# Approximate values from a learned model for real and hypothetical materials (not first-principles results)

[ML-DFT (r2SCAN)] germanium carbide in P6_3mc: longitudinal g_max = 3 mV m/N
[ML-r²SCAN+U and HSE06] TiMn3O8 in P6_3mc: longitudinal g_max = 23 mV m/N
[ML-r²SCAN+U and HSE06] Gd4Cr2Ni2O11 in P4122: longitudinal g_max = 4 mV m/N
[ML-r²SCAN+U and HSE06] Mo13O33 in P1: longitudinal g_max = 55 mV m/N
[ML-DFT (r2SCAN)] calcium metaphosphate in P2_12_12_1: longitudinal g_max = 23 mV m/N
[ML-r²SCAN+U and HSE06] MoNi2ZnO6 in R3: longitudinal g_max = 124 mV m/N
[ML-r²SCAN+rVV10 and r²SCAN] GaSeF in P3m1: longitudinal g_max = 139 mV m/N
[ML-DFT (r2SCAN)] AgSc5S8 in I-4: longitudinal g_max = 41 mV m/N